Tl2YIn4 in C2/m | ML-r²SCAN | rms Fermi velocity 7.74 ×10⁵ m/s
AgBi2O4 in P4/ncc | ML-r²SCAN | hole mass (in the ab plane) 3.8 m_e
Mn6Ni2Pt in Immm | ML-r²SCAN | colour CIELAB (L*) 79.3
SnGe2Te4 in R-3m | ML-r²SCAN | Debye temperature 157 K
RbBaAlF6 in Imma | ML-r2SCAN shifted to the HSE06 gap | predicted onset above band gap 0.357 eV
SrSc2Se4 in Fd-3m, at T = 300 K | ML-r²SCAN | lattice thermal conductivity 2.18 W/(m K)
Al2Mn2O7 in P2_12_12, at T = 300 K | ML-r2SCAN+U | median lifetime (heat carriers) 13.2 ps
Ba12MgGa7 in R-3 | ML-r²SCAN | states at Fermi level 0.559 per eV per atom
CuClGeTe4 in I-4 | ML-r2SCAN+rVV10 shifted to the HSE06 gap | efficiency of an ideal solar cell 0.5 μm thick by direct absorption 25.1 %
H16C9BrN11O3 in P1 | ML-r2SCAN+rVV10 shifted to the HSE06 gap | predicted onset above band gap 0.060 eV
Tl2B12H12 in Fm-3 | ML-r2SCAN + spin-orbit coupling | conduction spin splitting coefficient α 0.0000 eV Å
Se3(AsF6)F6 in Im-3m | ML-r²SCAN | hydrostatic bulk modulus 32 GPa
amorphous CoB (density 2.106 g/cm³) | ML-r2SCAN+rVV10 (remark: a learned potential made the glass) | mean bond length 2.025 Å
TaVO5 (100) surface in Pnma | ML-r²SCAN | tensile surface stress averaged over directions 0.45 N/m
NaAcO2 in I4_1/amd | ML-r²SCAN | formation energy with spin-orbit coupling -2.80 eV/atom
MgNiAu2O6 in R-3m | ML-r2SCAN+U | sunlight absorbed by an opaque piece 68.4 %
KUO3Br in P2_1/m | ML-r2SCAN + spin-orbit coupling | r2SCAN gap with the coupling 1.65 eV
COs in P6_3/mmc | ML-r2SCAN+rVV10 | largest atomic moment 0.245 μB
Ca2Sc2MnAs3 in P63/mmc | ML-r²SCAN | elastic constant (C13) 33 GPa
La4MgS3 in I4/mmm | ML-r2SCAN+rVV10 | interband ε2 (0.75 eV) 34.5
Co2ZnSnGe in P-6m2 | ML-r2SCAN+rVV10 | lead of parallel spins over the best other order -7 meV per magnetic atom
Fd-3m Si(100) on Immm RbO(011), fit 2 | ML-r2SCAN+rVV10 with HSE06 band edges | conduction offset (film less substrate) -2.07 eV
amorphous Si–Ca–B–O–N (27 at.% Si, 11.3 at.% Ca, 5.2 at.% B, 22.6 at.% O and 33.8 at.% N) | ML-r2SCAN with HSE06's shift (remark: a learned potential made the glass; this method failed a lab check) | refractive index at 633 nm 1.846
C16H8F8I4O2 in P-1 | ML-r2SCAN+rVV10 | cohesive energy 4.73 eV/atom
NbVMn2Co4 in R-3m | ML-r²SCAN | interband ε2 (1.25 eV) 21.8
B8SbAs7 in F-43m, point defect Co_{B} | ML-r2SCAN, against HSE06's band edges | defect's deepest level, from the nearer band edge 0.61 eV
C11H11SbF2O3S in P-1 | ML-r2SCAN+rVV10 shifted to the HSE06 gap | refractive index at long wavelengths 1.80
NiPd14Bi in Amm2 | ML-r²SCAN | spin polarisation at Fermi level -54 %
Y3Mg4Ti8Au6 in P4_2/mnm | ML-r²SCAN | volume 19.7 Å³/atom
SnRh6Ir in Fm-3m | ML-r²SCAN | universal anisotropy index 0.36
Na4BeAl10H14 in C222_1 | ML-r²SCAN | largest shear thickness coupling k2 0.4 %
La6Pt5 in C2 | ML-r²SCAN | density 10.1 g/cm³